# Surrogate-model predictions for real and hypothetical materials (not first-principles results)

Crystal & Space group & Functional & G [GPa] \\
\hline
hexagonal Mo$_{2}$Te$_{3}$ (molybdenum telluride) & P6$_{3}$/mcm & ML-r²SCAN+rVV10 & 38.1 \\
ZnV5(PO4)4 & C2/m & ML-r²SCAN+U & 64 \\